Neural-network predictions for known or invented materials (not calculations).

[ML-DFT-r2SCAN] amorphous SiO2/HfO2 gate stack with 75% Th–25% Mg oxide dipole layer (remark: a learned potential made the glass; this method failed a lab check; the HfO2 is largely crystalline): ΔVth = -0.387 V
[ML-DFT-r2SCAN] amorphous SiO2/HfO2 gate stack with 50% P–50% Sc oxide dipole layer (remark: a learned potential made the glass; this method failed a lab check; the HfO2 is largely crystalline): ΔVth = -0.279 V
[ML-DFT-r2SCAN] a-SiO2/(Ta,Y)Ox/a-HfO2 (interlayer with Ta:Y = 50:50 and 3.6×10¹⁴ cations cm⁻²) (remark: a learned potential made the glass; this method failed a lab check; the HfO2 is largely crystalline): ΔVth = -0.194 V
[ML-DFT-r2SCAN] amorphous SiO2/HfO2 gate stack with 75% Nb–25% P oxide dipole layer (remark: a learned potential made the glass; this method failed a lab check; the HfO2 is largely crystalline): ΔVth = -0.325 V
[ML-DFT-r2SCAN] amorphous SiO2/HfO2 with an oxide layer of 75% Ho and 25% Ge (remark: a learned potential made the glass; this method failed a lab check; the HfO2 is largely crystalline): ΔVth = -0.285 V
[ML-DFT-r2SCAN] amorphous SiO2/HfO2 with an oxide layer of Sc (remark: a learned potential made the glass; this method failed a lab check; the HfO2 is largely crystalline): ΔVth = -0.118 V
[ML-DFT-r2SCAN] amorphous SiO2/HfO2 gate stack with 75% B–25% Tm oxide dipole layer (remark: a learned potential made the glass; this method failed a lab check; the HfO2 is largely crystalline): ΔVth = -0.189 V
[ML-DFT-r2SCAN] amorphous SiO2/HfO2 gate stack with 50% Ba–50% Bi oxide dipole layer (remark: a learned potential made the glass; this method failed a lab check; the HfO2 is largely crystalline): ΔVth = -1.160 V